Machine-learning estimates, not calculations

Compound; System; Functional; Binding energy for Re_Hf^3+ + Te_O^4+ → (Re_Hf–Te_O)^7+ (energy released on pairing) [eV]
m-HfO2; Te–Re defect pair (Te_O–Re_Hf); estimated HSE06 hybrid DFT; -1.77